Estimates from a network trained on simulations for known or invented materials (not simulated directly):

| Crystal | Space group | Method | Static dielectric constant κ |
|---|---|---|---|
| Al8Si3Ge3C8 | Immm, orthorhombic | ML-r2SCAN meta-GGA | 16 |
| Ba2CaO2I2 | C2/m, monoclinic | ML-HSEsol | 11 |